Surrogate-model predictions

| Compound | Method | Work of separation [J/m²] |
|---|---|---|
| Nb3Si2(100)/PtSb(10-10) interface | ML-estimated r2SCAN+rVV10 | 2.5 |